Estimates, from a fitted model

# ML-estimated static dielectric constant
SrClBr is 8.2
CoFeGd3BO9 is 19.8
CoNa2S2O14H12 is 5.7
AgCl3ErI is 7.7
CoCd2Ge2O7 is 10.4
Sr5Ta2V2O15 [P-3m1] is 22.7
LaNbBa2S6 is 36.1
Ba2V2Se2O11 is 10.8
Dy12GeO20 is 14.1
YAgO2 is 9.8
Sr5Ta2.7Nb1.3O15 is 33.8
Eu2P4S13 is 9.2
Na2PdS2O8 is 5.7
BaCl2O6 is 6.4
PbZr0.75Ti0.25O3 is 124
Bi3NdCa4O10 is 21.7